Values estimated by a neural network for possibly hypothetical materials:

Crystal; Space group; Method; Result
Ca2Ni6Be; Fm-3m; ML-r2SCAN; electrical resistivity at 300 K 15.3 uOhm cm
monolayer PbI2 on a PdBi2 electrode; -; ML-r2SCAN+rVV10; rigid work of separation 0.22 J/m^2
monoclinic CaMoN3; #12; ML-r2SCAN and HSE06; clamped-ion dielectric permittivity ε(∞) 7.83
monoclinic CaFe2ZrO6; #11; ML-r2SCAN; ε(0) 32.3